Output of a DFT surrogate for known or invented materials

K₄Rb₂Mn₆VF₂₂ (C2/m)
functional: ML-r²SCAN+U and HSE06
static relative permittivity: 9.5

Ni₆Zr₇S₁₄ (nickel zirconium sulfide) (P3), V(S)×, S-rich
functional: ML-r2SCAN
defect formation enthalpy ΔHf: 3.56 eV